Machine-learning estimates, not calculations

Q: What does ML-predicted r²SCAN give for migration of the He interstitial in carborundum (space group #186) (4H, 2+ charge state)?
A: The migration barrier is 1.96 eV.